None of the values below was calculated or measured; each is a machine-learned estimate of what the named method would yield. Some random noise has been added.

Q: What is the ML-r²SCAN interface segregation energy for Se on a host lattice site at the interface that SiGe (110) forms with NiGe (remark: an idealized interface)? A: about -2.0 eV.
What does ML-r²SCAN give for the segregation energy per dopant atom of a substitutional Se atom sitting between the La$_{0.8}$Si$_{0.2}$O$_{1.6}$ film and the Si (001) surface (remark: an idealized interface; a learned potential made the glass)? about -0.37 eV.
ML-r²SCAN predicts the interfacial segregation energy for a single Fe interstitial in the interfacial region of Bi/Ge (111) (remark: an idealized interface) to be about -1.0 eV.
The ML-r²SCAN functional places the energy of segregation (dopant at the optimal interface site minus dopant in the semiconductor) for GdSi$_2$ on Ge (001) with Ga on the Ge sublattice at the interface (remark: an idealized interface) at -0.6 eV.
